Estimates for ideal, clean interfaces

{"compound": "HfH₂(101) grown on Mg(0001)", "method": "ML-estimated r2SCAN+rVV10", "work of separation (WoS) [J/m²]": 1.57}
{"compound": "Fm-3m PbF2(111) on F-43m ZnTe(111)B", "method": "ML-estimated r2SCAN+rVV10", "work of separation (WoS) [J/m²]": 0.47}
{"compound": "KErS₂(101̄4) grown on Mg₂Ge(111)", "method": "ML-estimated r2SCAN+rVV10", "work of separation (WoS) [J/m²]": 0.82}
{"compound": "ZrO₂(100) (polar orthorhombic hafnia type)/Ce(001) interface", "method": "ML-estimated r2SCAN+rVV10", "remark": "this method failed a lab check: a work of adhesion's change between two substrates", "interfacial cleavage energy [J/m²]": 2.16}
{"compound": "Fm-3m AcH2(111) on Pbam Y4C5(100)", "method": "ML-estimated r2SCAN+rVV10", "work of separation (WoS) [J/m²]": 0.99}
{"compound": "rock salt-structured ZrN(110)/Hf(0001) interface", "method": "ML-estimated r2SCAN+rVV10", "remark": "this method has passed no lab check, and failed one on pairs that react", "interfacial cleavage energy [J/m²]": 3.64}
{"compound": "Pt₃Te₄(0001) grown on Nd₂O₂S(0001)", "method": "ML-estimated r2SCAN+rVV10", "remark": "this method failed a lab check: work of separation", "work of separation (WoS) [J/m²]": 0.64}
{"compound": "Cmcm CrB(111) on P6/mmm YCu5(10-10)", "method": "ML-estimated r2SCAN+rVV10", "work of separation (WoS) [J/m²]": 3.53}
{"compound": "Ta₂GaC(0001) grown on PtF₄(010)", "method": "ML-estimated r2SCAN+rVV10", "remark": "this method failed a lab check: work of separation", "work of separation (WoS) [J/m²]": 6.15}
{"compound": "P213 CoSi(110) on Immm Rb2PtS2(011)", "method": "ML-estimated r2SCAN+rVV10", "remark": "this method failed a lab check: work of separation", "work of separation (WoS) [J/m²]": 0.77}
{"compound": "NbP(001) grown on TaRu(110)", "method": "ML-estimated r2SCAN+rVV10", "work of separation (WoS) [J/m²]": 5.03}
{"compound": "P63/mmc MoSe2(0001) on Fm-3m K2PdCl6(111)", "method": "ML-estimated r2SCAN+rVV10", "work of separation (WoS) [J/m²]": 0.27}